Crystal & Space group & Method & Ionization potential [eV] \\
\hline
BaAu$_2$F$_{12}$(111) surface & P1 & ML-r2SCAN meta-GGA & 9.61 \\